Surrogate-model predictions

silicon, I_int with charge +1 / ML-predicted HSE06 / rate-limiting migration barrier: 1.88 eV
AlN (P63mc), Hf migration by the interstitial mechanism, wurtzite, charge 0 / surrogate r2SCAN / migration energy: 2.01 eV
4H-SiC, +3 state of Cr in interstitial configuration / ML-r2SCAN / kinetic barrier to long-range diffusion: 3 eV